1. monoclinic Bi2PdF6 (#12): ML-hybrid DFT (HSE06) predicted band gap 3.00 eV
2. triclinic LiP15 (#2), point defect v_Li: ML-r2SCAN+rVV10 with HSE06 band edges (remark: further charges may be stable) transition level above valence band (0/-1) 0.38 eV
3. chromium(110)/potassium chloride (001) stack: ML-r2SCAN+rVV10 with HSE06 band edges electron barrier 1.82 eV
4. VNICl3 (P-1), (001) surface: ML-r2SCAN+rVV10 ionization potential 6.76 eV
5. Cs2Ni3Se4 (Ibam), (011) surface: ML-DFT (r2SCAN) ionization potential 3.61 eV
6. Ge2Bi2Se5 (P21): ML-HSEsol predicted band gap 0.89 eV
7. a-In71Ag12Ge17: ML-r2SCAN+rVV10 (remark: a learned potential made the glass) density 6.74 g/cm³
8. cubic Sr10Nd2Y3Al3Pt2 (#225): ML-DFT (r2SCAN) (remark: 4f levels left out) predicted band gap 0.00 eV
9. trigonal Tl2SiF6 (#164): ML-DFT (r2SCAN) mean electron mass 0.63 electron masses
10. tetragonal lanthanum oxyfluoride (101)/cubic calcium sulfide (100) junction: ML-r2SCAN+rVV10 with HSE06 band edges valence offset (film less substrate) -1.60 eV
11. amorphous P0.8Tm0.2O2.3 on Si3Ge: ML-r2SCAN with hybrid band edges (remark: a learned potential made the glass; this method failed a lab check; 4f levels left out) electron barrier 3.88 eV
12. Ba3Ir2Rh (P-6m2): ML-r2SCAN+rVV10 energy of formation -0.20 eV per atom
13. rhombohedral nickel titanate (0001)/zinc-blende aluminum antimonide (111)A junction, fit 2: ML-r2SCAN+rVV10 with HSE06 band edges valence offset (film less substrate) -2.95 eV
14. Nb10Si7 (P-31m), (10-12) surface: ML-DFT (r2SCAN) surface energy 2.34 J/m²
15. magnesium(0001)/magnesium orthosilicate (100) stack: ML-r2SCAN+rVV10 (remark: this method failed a lab check) work of separation 0.78 J/m²
16. tetragonal Ta4HgCl2 (#139): ML-DFT (r2SCAN) bulk modulus 54 GPa